Q: What does ML-r²SCAN give for AgCu2Sc6 (space group Immm)?
A: The reflectance R(λ_dip) is 45.2 %.

Task: estimate the ML-r²SCAN result for ScRuCoIn (space group F-43m).
Answer: reflectance R(λ_dip) 40.8 %